Machine-learning estimates, not calculations

Q: What does ML-predicted r2SCAN+rVV10 give for CrO2(100) on a TiRu(100) substrate?
A: The interfacial work of separation is 4.45 J/m^2.

Q: What does ML-predicted r2SCAN+rVV10 give for the Mg(0001)/tungsten carbide-structured TaN(10−10) interface (remark: this method has passed no lab check, and failed one on pairs that react)?
A: The interfacial work of separation is 1.89 J/m^2.

Task: estimate the ML-predicted r2SCAN+rVV10 result for Au(100) on an In(101) substrate.
Answer: interfacial work of separation 2.04 J/m^2

Q: What does ML-predicted r2SCAN+rVV10 give for P-3m1 Ac2O3(0001) on P-6m2 InSe(0001)?
A: The interfacial work of separation is 0.83 J/m^2.

Q: What does ML-predicted r2SCAN+rVV10 give for the Cr(110)/MoSi2(001) interface (remark: this method has passed no lab check, and failed one on pairs that react)?
A: The interfacial work of separation is 4.03 J/m^2.

Q: What does ML-predicted r2SCAN+rVV10 give for rhombohedral InSe(0001) on a Si(110) substrate?
A: The interfacial work of separation is 0.57 J/m^2.

Q: What does ML-predicted r2SCAN+rVV10 give for P4/nmm BiOCl(001) on Fm-3m CsH(100)?
A: The interfacial work of separation is 0.26 J/m^2.

Q: What does ML-predicted r2SCAN+rVV10 give for ZrSi2(001) on a Tm2O2S(0001) substrate (remark: this method failed a lab check: work of separation)?
A: The interfacial work of separation is 1.59 J/m^2.

Q: What does ML-predicted r2SCAN+rVV10 give for Ta2AlC(0001) on a Co2AlSi2(0001) substrate?
A: The interfacial work of separation is 4.76 J/m^2.

Q: What does ML-predicted r2SCAN+rVV10 give for Hf3Al3C5(0001) on a Pd(110) substrate?
A: The interfacial work of separation is 4.61 J/m^2.

Task: estimate the ML-predicted r2SCAN+rVV10 result for GaO2H(100) on a hexagonal Si3N4(11-20) substrate.
Answer: interfacial work of separation 1.26 J/m^2

Task: estimate the ML-predicted r2SCAN+rVV10 result for V3B4(001) on a LiTl(100) substrate.
Answer: interfacial work of separation 2.33 J/m^2

Q: What does ML-predicted r2SCAN+rVV10 give for R-3m Y2C(0001) on Fm-3m K2S(111) (remark: this method failed a lab check: work of separation)?
A: The interfacial work of separation is 0.23 J/m^2.

Q: What does ML-predicted r2SCAN+rVV10 give for Co2AlSi2(01-11) on a NdScO3(101) substrate (remark: this method failed a lab check: work of separation)?
A: The interfacial work of separation is 1.58 J/m^2.

Task: estimate the ML-predicted r2SCAN+rVV10 result for hexagonal MoS2(0001) on a Sb2Te3(0001) substrate.
Answer: interfacial work of separation 0.27 J/m^2

Q: What does ML-predicted r2SCAN+rVV10 give for VTc(110) on a Na3As(0001) substrate (remark: this method failed a lab check: work of separation)?
A: The interfacial work of separation is 1.16 J/m^2.